Surrogate-model predictions

Q: What does ML-predicted r²SCAN+rVV10 give for the Ge4As2Te7(0001) [R-3m]/SrSb2O6(10-11) [P-31m] interface?
A: The work per unit area to separate the interface into two free surfaces is 0.38 J m-2.

Task: estimate the ML-predicted r²SCAN+rVV10 result for Ce(111)/SrO-ended cubic perovskite-structured SrTiO3(001) (remark: this method failed a lab check: a work of adhesion's change between two substrates).
Answer: reversible work per unit area to separate the interface into two free surfaces 1.56 J m-2

Q: What does ML-predicted r²SCAN+rVV10 give for Fd-3m LaRh2(100) on P4/mmm CoPt(101)?
A: The work per unit area to separate the interface into two free surfaces is 3.22 J m-2.

Q: What does ML-predicted r²SCAN+rVV10 give for the TiAl(101) [P4/mmm]/TaRu(101) [P4/mmm] interface?
A: The work per unit area to separate the interface into two free surfaces is 4.18 J m-2.

Q: What does ML-predicted r²SCAN+rVV10 give for the Ru(0001) [P6_3/mmc]/NbSi2(0001) [P6_222] interface?
A: The work per unit area to separate the interface into two free surfaces is 5.56 J m-2.

Task: estimate the ML-predicted r²SCAN+rVV10 result for I4/mmm MoSi2(001) on I4/mmm NbGa3(001).
Answer: work per unit area to separate the interface into two free surfaces 3.07 J m-2

Q: What does ML-predicted r²SCAN+rVV10 give for the RuSi(100) [P2_13]/AgGaTe2(101) [I-42d] interface?
A: The work per unit area to separate the interface into two free surfaces is 1.39 J m-2.

Q: What does ML-predicted r²SCAN+rVV10 give for P21/m HfSe3(001) on Cmcm DyCl3(021)?
A: The work per unit area to separate the interface into two free surfaces is 0.14 J m-2.

Q: What does ML-predicted r²SCAN+rVV10 give for the NdRhO3(100) [Pnma]/Ba2NF(0001) [R-3m] interface?
A: The work per unit area to separate the interface into two free surfaces is 1.59 J m-2.

Task: estimate the ML-predicted r²SCAN+rVV10 result for NiAl(110)/monoclinic tungsten trioxide-structured WO3(001) (remark: this method failed a lab check: a work of adhesion's change between two substrates).
Answer: reversible work per unit area to separate the interface into two free surfaces 1.16 J m-2

Q: What does ML-predicted r²SCAN+rVV10 give for the ZrMo2(111) [Fd-3m]/TaIr3(111) [Pm-3m] interface?
A: The work per unit area to separate the interface into two free surfaces is 5.85 J m-2.

Task: estimate the ML-predicted r²SCAN+rVV10 result for P63/mcm Ti5Si3(10-10) on P213 PdGa(100).
Answer: work per unit area to separate the interface into two free surfaces 3.38 J m-2

Q: What does ML-predicted r²SCAN+rVV10 give for the HfN(100) [Fm-3m]/BaHI(001) [P4/nmm] interface (remark: this method failed a lab check: work of separation)?
A: The work per unit area to separate the interface into two free surfaces is 0.52 J m-2.

Task: estimate the ML-predicted r²SCAN+rVV10 result for the Co2Al9(011) [P2_1/c]/Ti5Al2C3(0001) [R-3m] interface.
Answer: work per unit area to separate the interface into two free surfaces 3.86 J m-2

Task: estimate the ML-predicted r²SCAN+rVV10 result for the Na3OCl(100) [Pm-3m]/BaTe(100) [Fm-3m] interface.
Answer: work per unit area to separate the interface into two free surfaces 0.51 J m-2

Q: What does ML-predicted r²SCAN+rVV10 give for Fm-3m Ir(110) on R-3 CaSnO3(01-12) (remark: this method failed a lab check: work of separation)?
A: The work per unit area to separate the interface into two free surfaces is 1.83 J m-2.

Task: estimate the ML-predicted r²SCAN+rVV10 result for TiAl(101)/pseudobrookite-structured Ta3N5(011) (remark: this method failed its lab check).
Answer: reversible work per unit area to separate the interface into two free surfaces 2.4 J m-2

Q: What does ML-predicted r²SCAN+rVV10 give for the Mn5Ge3(10-10) [P6_3/mcm]/RbAlF4(001) [P4/mbm] interface (remark: this method failed a lab check: work of separation)?
A: The work per unit area to separate the interface into two free surfaces is 0.2 J m-2.

Q: What does ML-predicted r²SCAN+rVV10 give for Ba(110)/scheelite-structured HfGeO4(001) (remark: this method failed a lab check: a work of adhesion's change between two substrates)?
A: The reversible work per unit area to separate the interface into two free surfaces is 2.53 J m-2.

Q: What does ML-predicted r²SCAN+rVV10 give for I41/amd Sn(101) on P63/mmc Ti2AlC(0001)?
A: The work per unit area to separate the interface into two free surfaces is 3.33 J m-2.

Q: What does ML-predicted r²SCAN+rVV10 give for the SrAs(10-10) [P-62m]/NaBr(100) [Fm-3m] interface?
A: The work per unit area to separate the interface into two free surfaces is 0.53 J m-2.

Task: estimate the ML-predicted r²SCAN+rVV10 result for P63/mmc Ti3AlC2(0001) on P63/mcm Sc5Ge3(0001).
Answer: work per unit area to separate the interface into two free surfaces 3.41 J m-2

Task: estimate the ML-predicted r²SCAN+rVV10 result for Pm-3m YPt3(100) on P-4m2 InGaP2(100) [zincblende (110)] (remark: this method failed a lab check: work of separation).
Answer: work per unit area to separate the interface into two free surfaces 3.36 J m-2

Task: estimate the ML-predicted r²SCAN+rVV10 result for the Ta(110) [Im-3m]/SmSI(0001) [R-3m] interface (remark: this method failed a lab check: work of separation).
Answer: work per unit area to separate the interface into two free surfaces 0.78 J m-2